Compound; Symmetry; Case; Functional; Remark; Result
Ta3Si gate on a-HfO2; -; -; ML-r2SCAN; "a learned potential made the glass; this method failed a lab check"; effective work function 3.80 eV
ZrGa2 on diamond(110); -; -; ML-r2SCAN; -; interface energy 3.75 J/m²
orthorhombic Na2SnSe2S; Cmc21; neutral vacant Se site (VSe), Se-rich; ML-r2SCAN+rVV10; -; defect formation energy 1.31 eV
a-Ti0.55Al0.4Si0.05O1.8; -; -; ML-r2SCAN; a learned potential made the glass; formation energy -2.98 eV/atom
monoclinic Sn3Se5; C2/m; -; ML-r2SCAN+rVV10; -; plasma frequency 2.08 eV
crystalline Hf3NbC4 gate on a-HfO2; -; -; ML-r2SCAN; a learned potential made the glass; unrelaxed work of separation 1.91 J/m²
ScPt on top of GaN(0001); -; -; ML-r2SCAN; -; interface energy 0.76 J/m²
Ca3In2Sb4; P31c; -; ML-r2SCAN; -; predicted band gap 0.00 eV